| Formula | Symmetry | Method | Bulk modulus [GPa] |
|---|---|---|---|
| LaRh2Sb2 | P4/nmm | ML-r²SCAN | 124 |
| ZnMg23Sb4As4N8 | Amm2 | ML-r²SCAN | 83 |
| YIrZn | Pnma | ML-r²SCAN | 123 |
| MgSb3 | C2/m | ML-r2SCAN+rVV10 | 36.7 |
| MnPdO4 | P21212 | ML-r²SCAN | 228 |
| W2Ta2BaNa3O12 | Pn-3m | ML-r²SCAN | 206 |
| Nb3TaPo4Te2Se6S2 | P3m1 | ML-r2SCAN+rVV10 | 35.2 |
| YMg9Zn3 intermetallic | C2/m | ML-r²SCAN | 50.4 |